# Properties predicted by machine learning for materials that may not exist (not first-principles results)

At the ML-r²SCAN+rVV10 with HSE06 band edges level, the Ca3BiN(100) (Pm-3m)/Al2O3(01-12) (R-3c) interface, coincidence cell 3 shows a hole barrier from Ca3BiN into Al2O3 of 4.8 eV.
According to ML-r²SCAN+rVV10 with HSE06 band edges, P-3m1 SnS2(0001) on P4mm BaTiO3(100) has a hole barrier from SnS2 into BaTiO3 of -0.5 eV.
According to ML-r²SCAN+rVV10 with HSE06 band edges, the Ba3Nb2O8(0001) (R-3m)/CeO2(111) (Fm-3m) interface has a hole barrier from Ba3Nb2O8 into CeO2 of 0.0 eV.
According to ML-r²SCAN+rVV10 with HSE06 band edges, Cmcm KCuO2(010) on I4/mmm Na2HgO2(001) has a hole barrier from KCuO2 into Na2HgO2 of -0.6 eV.
At the ML-r²SCAN+rVV10 with HSE06 band edges level, the Ca3GeO(001) (Imma)/KLaTe2(11-20) (R-3m) interface, coincidence cell 2 shows a hole barrier from Ca3GeO into KLaTe2 of 2.2 eV.
According to ML-r²SCAN+rVV10 with HSE06 band edges, the XeF4(100) (P21/c)/AgScSe2(10-10) (P-3m1) interface has a hole barrier from XeF4 into AgScSe2 of -2.8 eV.
At the ML-r²SCAN+rVV10 with HSE06 band edges level, the CaHBr(001) (P4/nmm)/PbTe(110) (Fm-3m) interface, coincidence cell 2 shows a hole barrier from CaHBr into PbTe of -2.6 eV.
According to ML-r²SCAN+rVV10 with HSE06 band edges, P-3m1 CaI2(0001) on P-3m1 AgScSe2(10-10) has a hole barrier from CaI2 into AgScSe2 of -1.2 eV.